These calculated values have been blurred a little, so none is exact.

The table lists the approximate HSE metastable trap level E_t − E_v (5-/6-) for a P_Si-P_Si pair in HfO4Si (I41/amd) (remark: some electrons of P_Si–P_Si(-6) may be the host's own; P_Si–P_Si(-6) may not be converged; the host may rearrange around P_Si–P_Si(-6)) as about 6.21 eV.
With approximate HSE, the maximum saddle-point energy of jumps in which the solute moves for migration of the Mg_Ti–V_Ti pair in anatase O2Ti (I41/amd, -6 charge state) (remark: The guest and the vacancy have formal charges of one sign, so they may repel, and be kept together only by the definition) is about 1.8 eV.
Approximate HSE E(Ga site, 1st atomic layer of In0.5Ga0.5P) − E(main interface site) for Cd in place of Ga or In at the interface of In0.5Ga0.5P on GaAs(001) (1.56×10¹⁴ per cm²): -0.01 eV.
For tin occupying Ge or Si lattice sites at the interface of Si0.75Ge0.25 on (001)-oriented silicon (sheet concentration of 1.69×10¹⁴ atoms/cm²) (remark: the alloy is an ordered stand-in), we find the approximate r²SCAN site energy w.r.t. the main interface site (substitutional, 1st Si atomic layer) to be 0.07 eV.
For reference, the approximate r²SCAN formation energy of a vacancy for migration of the Ta_Ti–V_Ti pair in hcp Ti (P63/mmc) is about 2.18 eV.
